Machine-learning estimates, not calculations

compound & space group & system & method & remark & result \\
\hline
Sc2O3 & Ia-3 & Br migration by the interstitial mechanism, bixbyite, charge -1 & ML-estimated DFT (r2SCAN) & - & migration barrier 1.69 eV \\
2H-tungsten(IV) sulfide & P6$_{3}$/mmc, hexagonal & (V$_{\mathrm{W}}$–Zr$_{\mathrm{W}}$) defect complex & ML-predicted hybrid DFT (HSE06) & - & binding energy (positive if they attract) (Fermi level at the valence band's top) 1.12 eV \\
wurtzite gallium mononitride & P6$_{3}$mc, hexagonal & (H$_{\mathrm{i}}$–Cl$_{\mathrm{i}}$) defect complex & ML-predicted hybrid DFT (HSE06) & shallow levels aren't counted & transition level below conduction band (+2/+1) 1.45 eV \\
elemental silicon-I & - & (Si$_{\mathrm{i}}$–H$_{\mathrm{i}}$) defect complex & ML-hybrid DFT (HSE06) & - & binding energy (positive if they attract) (between neutral defects) 2.33 eV \\
zincblende gallium monophosphide & - & interstitial La diffusion, q = +3 & estimated hybrid DFT (HSE06) & - & migration barrier 1.56 eV \\
monoclinic hafnium(IV) oxide & - & interstitial Bi diffusion, q = +1 & estimated DFT (r2SCAN) & - & migration barrier 2.15 eV \\
2H-moly disulfide & P6$_{3}$/mmc, hexagonal & (Ti$_{\mathrm{Mo}}$–Br$_{\mathrm{S}}$) defect complex & surrogate hybrid DFT (HSE06) & - & binding energy (positive if they attract) (Br_S(+1) + Ti_Mo(-1) → Br_S–Ti_Mo(0)) 0.72 eV \\
wurtzite zinc monoxide & - & interstitial Co diffusion, q = +3 & ML-predicted hybrid DFT (HSE06) & - & migration barrier 1.25 eV \\
quartz (silicon(IV) oxide) & P3$_{2}$21, trigonal & (V$_{\mathrm{Si}}$–Al$_{\mathrm{Si}}$) defect complex & estimated hybrid DFT (HSE06) & - & binding energy (positive if they attract) (Al_Si(0) + v_Si(0) → Al_Si–v_Si(0)) 1.82 eV \\
zincblende Si$_{0.5}$Ge$_{0.5}$ & F$\bar{4}$3m, cubic & (Se$_{\mathrm{Si}}$–P$_{\mathrm{Si}}$) defect complex, atomically ordered alloy & ML-predicted hybrid DFT (HSE06) & - & binding energy (positive if they attract) (P_Si(+1) + Se_Si(+1) → P_Si–Se_Si(+2)) -0.19 eV \\
zincblende cadmium(II) telluride & - & interstitial Co diffusion, q = +1 & ML-estimated hybrid DFT (HSE06) & - & migration barrier 0.57 eV \\
monoclinic zirconium(IV) oxide & - & (Sc$_{\mathrm{Zr}}$–Fe$_{\mathrm{Zr}}$) defect complex & ML-hybrid DFT (HSE06) & shallow levels aren't counted & transition level above valence band (+1/0) 0.63 eV \\